Estimates, from a fitted model

Near room temperature, the ML-estimated static dielectric constant of lanthanum yttrium oxide (La1.73Y0.27O3) is 21.9.

Near room temperature, the ML-estimated static dielectric constant of terbium gallium oxide (TbGaO3) is 16.7.

Near room temperature, the ML-estimated static dielectric constant of Cs3BrO is 7.7.